Surrogate-model predictions

Compound; Functional; Ideal work of separation [J m-2]
R-3c NdAlO₃(10-14)/I-43d Bi₄Ge₃O₁₂(110); ML-predicted r²SCAN+rVV10; 1.48
Pnma NiSi(011) on Pnma Ni3B(001); ML-predicted r²SCAN+rVV10; 4.93
I-42d SiO2(110) on F-43m CuI(110); ML-predicted r²SCAN+rVV10; 0.65
Pnma Sb2S3(101) on Cc Cu2SnS3(010); ML-predicted r²SCAN+rVV10; 0.4